compound  symmetry  system  method  remark  result
film of ScHf on a-Al2O3  -  -  ML-r2SCAN meta-GGA  a learned potential made the glass; this method failed a lab check  effective work function of the metal on the dielectric 3.50 eV
Be2TeSe  Cmmm, #65  antisite Be on the Te sublattice (Be_{Te}), in the growth that favours it most  ML-r2SCAN+rVV10 with HSE06 band edges  further charges may be stable  E_form (EF at midgap) 3.82 eV
Fe2ZnSi  P4/mmm, #123  -  ML-r2SCAN meta-GGA  -  E_f -0.04 eV per atom
K(110)/CaO(110) stack  -  -  ML-r2SCAN+rVV10  this method failed a lab check  separation work 0.68 J/m^2
NaSbO3/AgSbO3 heterojunction, strained to BiIn0.75Lu0.25O3 (001)  -  -  an ML model of a dielectric-dependent hybrid+SOC  this method failed a lab check  valence band offset ΔEv (positive if lower in the second layer) -0.91 eV
Li2Sc2Cd3Te6Se  P3m1, #156  -  ML-HSE06 with spin-orbit coupling where it matters, averaged at 300 K, over all directions  -  HSE06 mean hole effective mass mh* 0.44 m0
La8PtGa2  C2/m, #12  -  ML-HSE06 hybrid DFT  -  estimated electronic band gap 0.00 eV
amorphous Si74Hf26 oxynitride with 5% N  -  -  ML-r2SCAN+rVV10  a learned potential made the glass  gravimetric density 3.90 g cm⁻³
tetragonal MoO2(101)/cubic C(110) contact, lattice match 3  -  -  ML-r2SCAN+rVV10 with HSE06 band edges  this method failed a lab check  n-SBH 4.26 eV
ScHf2N3  C2/m, #12  (001) face  ML-DFT (PBEsol)  -  electron work function 3.15 eV
lanthanum orthoantimonate  P321, #150  Sb and La on each other's sites, charge: 0  ML-r2SCAN meta-GGA  -  defect formation energy E_form of a closely spaced antisite pair 3.30 eV
LiCu2  P-31m, #162  -  ML-r2SCAN meta-GGA  -  plasma frequency 6.94 eV